Predictions of a model fitted to DFT (not simulated directly):

SiSeO (space group P21/c, No. 14), Cl_{O}
functional: ML-r2SCAN+rVV10 with HSE06 band edges
remark: further charges may be stable
transition level below conduction band (0/-1): 1.67 eV

La2S3 (lanthanum sesquisulfide) (space group Fddd, No. 70), F_{S}
functional: ML-HSE
remark: further charges may be stable
transition level below conduction band (0/-1): 0.01 eV

SiSeS (space group Cmmm, No. 65), F_{Se}
functional: ML-HSE
remark: further charges may be stable
transition level below conduction band (0/-1): 0.92 eV

ordered In1.75Ga0.25O3 (space group C2/c, No. 15), F_{O}
functional: ML-HSE
remark: further charges may be stable
transition level below conduction band (0/-1): 0.01 eV

Sr2BaO3 (space group Immm, No. 71), Cl_{O}
functional: ML-HSE
remark: further charges may be stable
transition level below conduction band (0/-1): 0.01 eV

Tl2VTe3O12 (space group R-3m), N on O's site
functional: ML-HSE
remark: further charges may be stable
transition level below conduction band (0/-1): 1.12 eV

SiC (silicon carbide) (space group P63mc, No. 186), In_{Si}
functional: ML-r2SCAN with HSE06 band edges
remark: further charges may be stable
transition level below conduction band (0/-1): 2.55 eV

Cu2CdGeSe4 (copper cadmium germanium selenide) (space group I-42m, No. 121), Cu_{Cd}
functional: ML-DD-RSH-CAM
remark: further charges may be stable
transition level below conduction band (0/-1): 0.89 eV